Estimates for ideal, clean interfaces

estimated r²SCAN+rVV10 gives the MgTe(10-10) [P6_3mc]/GaBO3(10-14) [R-3c] interface a work of separation (WoS) of 0.89 J m-2.
estimated r²SCAN+rVV10 gives the Cs2ZrCl6(110) [Fm-3m]/ScAlO3(100) [Pnma] interface a work of separation (WoS) of 0.44 J m-2.
estimated r²SCAN+rVV10 gives the BaMg2Bi2(0001) [P-3m1]/Ge4As2Te7(0001) [R-3m] interface a work of separation (WoS) of 0.46 J m-2.
estimated r²SCAN+rVV10 gives the WS2(0001) [P6_3/mmc]/MgPdF6(0001) [R-3] interface a work of separation (WoS) of 0.37 J m-2.
estimated r²SCAN+rVV10 gives I-42d CdSnAs2(101) on P42/mnm MgF2(110) a work of separation (WoS) of 0.39 J m-2.
estimated r²SCAN+rVV10 gives P21/c MoO2(010) on I4/mcm Mo5Si3(101) a work of separation (WoS) of 2.49 J m-2.
estimated r²SCAN+rVV10 predicts that the PtSn(10-10) [P6_3/mmc]/PtAl(110) [P2_13] interface has a work of separation (WoS) of 2.65 J m-2.
estimated r²SCAN+rVV10 predicts that the TiC(100) [Fm-3m]/Ni3B(010) [Pnma] interface has a work of separation (WoS) of 3.77 J m-2.
estimated r²SCAN+rVV10 gives P4/nmm TaMoN(001) on I4/mcm Hf2Ge(211) a work of separation (WoS) of 2.34 J m-2.
estimated r²SCAN+rVV10 gives the TiN(100) [Fm-3m]/Ti2C(110) [Fd-3m] interface a work of separation (WoS) of 2.25 J m-2.
estimated r²SCAN+rVV10 gives the Nb2C(01−11) (anti-CdI2 structure)–Sr(001) interface (remark: this method has passed no lab check, and failed one on pairs that react) an interfacial cleavage energy of 1.64 J m-2.
estimated r²SCAN+rVV10 predicts that the Sc-ended ScB2(11−21) (aluminium diboride structure)–Sc(0001) interface (remark: this method has passed no lab check, and failed one on pairs that react) has an interfacial cleavage energy of 2.41 J m-2.
estimated r²SCAN+rVV10 predicts that the GeO2(100) [P4_2/mnm]/SrCuAs(10-12) [P6_3/mmc] interface has a work of separation (WoS) of 1.16 J m-2.
estimated r²SCAN+rVV10 predicts that Ag(001) on TiO2-ended BaTiO3(001) (cubic perovskite structure) (remark: this method failed a lab check: a work of adhesion's change between two substrates) has an interfacial cleavage energy of 1 J m-2.
estimated r²SCAN+rVV10 gives the Y3Ge5(011) [Fdd2]/MoO2(001) [P4_2/mnm] interface a work of separation (WoS) of 1.89 J m-2.
estimated r²SCAN+rVV10 gives the Ta2N(10-10) [P-31m]/MgPdF6(01-12) [R-3] interface (remark: this method failed a lab check: work of separation) a work of separation (WoS) of 5.98 J m-2.
estimated r²SCAN+rVV10 predicts that the MgAu(110) [Pm-3m]/PtCoO2(0001) [R-3m] interface has a work of separation (WoS) of 4.16 J m-2.
estimated r²SCAN+rVV10 gives the NiSi(001) [Pnma]/SrCaGe(001) [Pnma] interface (remark: this method failed a lab check: work of separation) a work of separation (WoS) of 1.91 J m-2.
estimated r²SCAN+rVV10 predicts that Pnma TiSi(210) on P2/c ScTaO4(010) (remark: this method failed a lab check: work of separation) has a work of separation (WoS) of 1.23 J m-2.
estimated r²SCAN+rVV10 gives P213 OsSi(100) on I4/mmm Ba2ZrS4(001) a work of separation (WoS) of 1.74 J m-2.
estimated r²SCAN+rVV10 predicts that the ThIr5(0001) [P6/mmm]/CsS(010) [Immm] interface (remark: this method failed a lab check: work of separation) has a work of separation (WoS) of 1.49 J m-2.
estimated r²SCAN+rVV10 predicts that the YIr2(110) [Fd-3m]/NbPd3(101) [I4/mmm] interface has a work of separation (WoS) of 5.07 J m-2.
estimated r²SCAN+rVV10 gives Pnma Pt3Ge2(100) on Fddd TiGe2(111) a work of separation (WoS) of 2.98 J m-2.
estimated r²SCAN+rVV10 predicts that the LaScO3(010) (orthorhombic perovskite structure)–AgMg(110) interface (remark: this method failed a lab check: a work of adhesion's change between two substrates) has an interfacial cleavage energy of 1.55 J m-2.